Estimated by a model fitted to DFT

Within ML-predicted HSE06, a nearest-neighbor pair of interstitial Hf and a Ba atom occupying a Hf site in monoclinic HfO2 (P21/c) (remark: shallow levels aren't counted) is found to have a ε(+1/0) referenced to the valence band edge of 4.21 eV.